ML estimates for real and hypothetical materials (not first-principles results):

Task: estimate the ML-r2SCAN+rVV10 result for the (111) facet of Na$_3$Mg$_2$Co$_3$Cu$_2$Te$_{10}$ in P2$_1$/m, monoclinic.
Answer: E$_{surf}$ 0.5 J m-2

Q: What does ML-r²SCAN give for the (110) facet of Ag$_2$BiAlS$_4$ in Pmn2$_1$, orthorhombic?
A: The E$_{surf}$ is 0.2 J m-2.

Q: What does ML-r²SCAN give for the (111) facet of Ga$_{12}$Pd$_2$PtRh$_9$ in Pm, monoclinic?
A: The E$_{surf}$ is 1.5 J m-2.

Task: estimate the ML-r²SCAN result for the (310) surface of Hf5OsSn2 in I4/mcm.
Answer: E$_{surf}$ 1.6 J m-2